ML-r²SCAN+rVV10 gives PdY2RaO5 (space group P4/mbm, no. 127) a bulk modulus B_0 of 146 GPa.

ML-r²SCAN, quasi-harmonic to first order gives AuW2BiBaO18 (space group C2/m, no. 12) an α_V/3 at room temperature (r2SCAN) of 19.9 ppm/°C.